# Values estimated by a neural network for materials that may not exist

Au1 K1 Rh1 S4 Sc1 (space group Cmm2) was studied in ML-DFT-r2SCAN, where its hole mass equals 1.2 m0.
C4H6N2OS (space group P212121) was studied in ML-r2SCAN+rVV10, where its hole mass equals 6 m0.
Within ML-DFT-r2SCAN, Ba1 N4 O4 Si4 Zn1 (space group P1) is found to have a hole mass of 3 m0.
O1 Se4 Ti2 (space group P-1) was studied in ML-DFT-r2SCAN, where its hole mass equals 0.7 m0.
Within ML-r2SCAN+rVV10, IrC3NH4I (space group P-1) is found to have a hole mass of 2.4 m0.
H8 N2 O13 P4 Zr1 (space group P-1) was studied in ML-r2SCAN+rVV10, where its hole mass equals 16 m0.
F6 Ir1 Mg1 Tl1 (space group P-31c) was studied in ML-DFT-r2SCAN, where its hole mass equals 11 m0.
Ca1 F2 I1 K1 (space group Cmcm) was studied in ML-r2SCAN+rVV10, where its hole mass equals 1.6 m0.